Estimated by a model fitted to DFT

| formula | symmetry | system | theory | migration barrier [eV] |
|---|---|---|---|---|
| wurtzite zinc monoxide | - | migration of the Cr interstitial, charge state +2 | estimated r2SCAN | 0.83 |
| HfO2 | Pca21 | Cd migration by the vacancy mechanism, polar orthorhombic, on Hf's site, paired with a vacancy of Hf, charge -6 | surrogate r2SCAN | 2.36 |
| fluorite-type calcium difluoride | - | migration of the Ge interstitial, charge state 0 | ML-predicted r2SCAN | 0.9 |
| zircon-type hafnium(IV) silicate | - | migration of the P interstitial, charge state +1 | surrogate r2SCAN | 1.17 |
| 3C-carborundum | - | diffusion of the Zn(C)-v(C) complex, charge state +2 | ML-estimated r2SCAN | 4.87 |
| ordered crystalline indium gallium zinc oxide | - | migration of the Fe interstitial, charge state 0 | surrogate r2SCAN | 0.47 |
| zinc-blende ZnS | - | diffusion of the Sc(Zn)-v(Zn) complex, charge state -1 | estimated HSE06 | 1.47 |
| hcp cobalt metal | - | migration of the N interstitial | estimated r2SCAN | 1.23 |
| rutile tin(IV) oxide | - | migration of the Sb interstitial, charge state +1 | ML-r2SCAN | 0.89 |
| zinc-blende ZnSe | - | migration of the P interstitial, charge state -1 | ML-estimated HSE06 | 0.93 |
| ZnTe | F-43m | Ta migration by the interstitial mechanism, zinc-blende, charge +1 | ML-estimated r2SCAN | 1.35 |
| MgO | Fm-3m | Sr migration by the vacancy mechanism, rock-salt, on Mg's site, paired with a vacancy of Mg, charge -2 | surrogate r2SCAN | 2.47 |
| tetragonal zirconium(IV) oxide | - | migration of the Ga interstitial, charge state +3 | ML-HSE06 | 1.92 |
| corundum aluminum(III) oxide | - | migration of the Fe interstitial, charge state +4 | ML-estimated r2SCAN | 4.51 |
| SiO2 | P3221 | N migration by the interstitial mechanism, α-quartz, charge +1 | estimated r2SCAN | 1.48 |
| wurtzite aluminium nitride | - | diffusion of the I(N)-v(N) complex, charge state +3 | surrogate r2SCAN | 4.56 |
| LaAlO3 | R-3c | As migration by the interstitial mechanism, rhombohedral, charge -1 | ML-HSE06 | 0.96 |
| bixbyite diindium trioxide | - | diffusion of the W(In)-v(In) complex, charge state 0 | ML-r2SCAN | 3.3 |
| zinc-blende aluminium arsenide | - | migration of the Mo interstitial, charge state +1 | ML-r2SCAN | 1.34 |
| zinc-blende cadmium(II) telluride | - | migration of the W interstitial, charge state +1 | estimated r2SCAN | 0.85 |
| rutile titanium(IV) oxide | - | migration of the Bi interstitial, charge state +1 | ML-predicted r2SCAN | 1.33 |
| fluorite-type nickel disilicide | - | diffusion of the Pd(Si)-v(Si) complex | ML-estimated r2SCAN | 1.78 |
| orthorhombic yttrium(III) fluoride | - | migration of the N interstitial, charge state +3 | ML-predicted r2SCAN | 1.01 |
| SnO | P4/nmm | Sb migration by the interstitial mechanism, tetragonal, charge +5 | ML-estimated r2SCAN | 1.6 |